None of the values below was calculated or measured; each is a machine-learned estimate of what the named method would yield. Some random noise has been added.

Surrogate r2SCAN | Ni at an interstitial site at the interface that Si(001) forms with RuO2 (remark: an idealized interface) | dopant segregation energy (best interface site relative to the semiconductor interior, negative if the interface is preferred) | -0.6 eV
Surrogate HSE06 predicts the interstitial detachment energy (cost of moving the added interstitial far from the cluster, all species neutral) for a single Cl interstitial attached to the vacancy-centred TeV cluster in Si (Fd-3m) to be 3.93 eV.
For an extra S atom between lattice sites placed at the amorphous Zr0.7La0.3O1.85-on-Si(001) interface (remark: an idealized interface; a learned potential made the glass), we find the surrogate r2SCAN best-site segregation energy to be -1.9 eV.
The surrogate r2SCAN interfacial dopant segregation energy for Bi occupying one Si site located at the Si(111)/PdH boundary (remark: an idealized interface) is -1.3 eV.
The value we adopt for the surrogate HSE06 complex binding energy (sum of the two neutral formation energies minus that of the neutral pair) of the 1NN complex of substitutional La with an interstitial Na atom in C is 4.7 eV.
Turning to Ag(001) on Sr-ended orthorhombic perovskite-type SrHfO3(010) with 9.0 atoms/nm² of B between them (remark: this method failed a lab check: a work of adhesion's change between two substrates), the surrogate r2SCAN+rVV10 relaxed separation energy per unit area amounts to 2.4 J/m2.
Result for Tl(0001) on NbB(111) (CrB structure) with 10.9 atoms/nm² of H where the two meet (remark: not checked against measurements), surrogate r2SCAN level, work of separation (relaxed, with the impurity staying on whichever surface gives the lower energy): about 0.80 J/m2.
The table lists the surrogate HSE06 pairing energy (isolated neutral defects minus neutral pair, positive if bound) for SiGe, ordered as zinc blende (the real alloy is random) with one S atom in an interstitial position sitting right next to Co at a site normally held by Si as 1.6 eV.
Checked the surrogate r2SCAN+rVV10 relaxed separation work (lower of the values for leaving the impurity on the film or on the substrate) for the TiN(001)/Ti-ended Ti3AlC2(0001) (312 MAX structure) interface after the addition of an amount of S equivalent to 1/2 ML (remark: this method has passed no lab check, and failed one on pairs that react) and got 1.35 J/m².
As for an interface holding N at an areal density of 4.2 nm^-2 between Pt(111) and TiSi-ended Mn5Si3-type Ti5Si3(0001) (remark: not checked against measurements), the relaxed adhesion energy (work per area to split the interface, minimized over which surface keeps the impurity) with surrogate r2SCAN comes out at 4.0 J/m2.
Within the surrogate r2SCAN approximation, the relaxed separation work (lower of the values for leaving the impurity on the film or on the substrate) for a film of Pt3Sn(111) on Pd-ended PdCoO2(0001) (delafossite structure) with 9.0e14 F atoms per square centimetre at the interface (remark: not checked against measurements) takes the value about 1.3 J/m2.
The short answer is that the surrogate HSE06 pairwise binding energy for the Mg-on-Si substitution and Nb occupying one Si site side by side in SiGe (F-43m) (remark: all defects neutral) is about 1.66 eV.
As for the Sr/Si(111) heterointerface hosting the Au interstitial (remark: an idealized interface), the minimum segregation energy (interface minus semiconductor interior, at the most favourable site) with surrogate r2SCAN comes out at -4.01 eV.
